CoMnGe2O6 (C2/c) by ML-r2SCAN+U → mdh* 6.5 m0
YRhTe (F-43m, no. 216) by ML-r2SCAN+rVV10 → mdh* 0.63 m0
HgLa2S4 (Cmcm) by ML-r2SCAN+rVV10 → mdh* 2.69 m0
RbMgAlH6 (Imma, no. 74) by ML-DFT (r2SCAN) → mdh* 2.02 m0
SrTiFe3Ni3P3O18 (R3c, no. 161) by ML-r2SCAN+U → mdh* 4.2 m0
Rb2ZnNpBr6 (R-3, no. 148) by ML-r2SCAN+rVV10 → mdh* 3.73 m0
Ca2TiO(PO4)2 (Cc, no. 9) by ML-DFT (r2SCAN) → mdh* 7.4 m0
AcBPtO6 (P312) by ML-r2SCAN+U → mdh* 5.9 m0
Sb3S4F (P2/c, no. 13) by ML-DFT (r2SCAN) → mdh* 2.07 m0
Sb2O(SO4)2 (P4_12_12, no. 92) by ML-DFT (r2SCAN) → mdh* 6.0 m0
Na3MgP3O9N (P1, no. 1) by ML-r2SCAN+U → mdh* 15.3 m0
Ti3PoCl7 (Cmc2_1, no. 36) by ML-r2SCAN+rVV10 → mdh* 5.3 m0
K2Sm2TeW3O16 (P21/c) by ML-DFT (r2SCAN) → mdh* 10.6 m0
C12H13Cl3Te (C222, no. 21) by ML-r2SCAN+rVV10 → mdh* 7.4 m0
NaCo11O17 (R3m) by ML-DFT (r2SCAN) → mdh* 12.7 m0
K3Co(CN)6 (P21/c) by ML-DFT (r2SCAN) → mdh* 18.8 m0
C14H18In4 (P21) by ML-r2SCAN+rVV10 → mdh* 5.2 m0
C18H18Bi2O (P-1, no. 2) by ML-r2SCAN+rVV10 → mdh* 6.1 m0
ScGaSeS (R3m, no. 160) by ML-DFT (r2SCAN) → mdh* 0.43 m0
M-neodymium orthotantalate by ML-DFT (r2SCAN) → mdh* 3.00 m0
SrCeF6 (Fm-3m) by ML-DFT (r2SCAN) → mdh* 27.2 m0
cesium tetrabromogallate (Pnna, no. 52) by ML-r2SCAN+rVV10 → mdh* 6.4 m0
Cs2NaAlF6 (Fm-3m, no. 225) by ML-DFT (r2SCAN) → mdh* 23.6 m0
Pd2P2O7 (C2/m) by ML-DFT (r2SCAN) → mdh* 8.6 m0
CaMnGe (Pnma, no. 62) by ML-DFT (r2SCAN) → mdh* 1.44 m0
Ge2ON2 (Cmc2_1, no. 36) by ML-DFT (r2SCAN) → mdh* 4.5 m0
C2H6N2O (P2_12_12_1, no. 19) by ML-r2SCAN+rVV10 → mdh* 10.1 m0
Al2Cd4Cu3AuSe9 (P4/n) by ML-r2SCAN+rVV10 → mdh* 2.16 m0
Nd3NbO4Se2F2 (Pnma, no. 62) by ML-DFT (r2SCAN) → mdh* 2.54 m0
RbSrBr2Cl (Cmcm) by ML-r2SCAN+rVV10 → mdh* 4.5 m0
MgAlTiS4 (Imma, no. 74) by ML-DFT (r2SCAN) → mdh* 5.7 m0
KTaW6S14 (P-6, no. 174) by ML-r2SCAN+rVV10 → mdh* 1.80 m0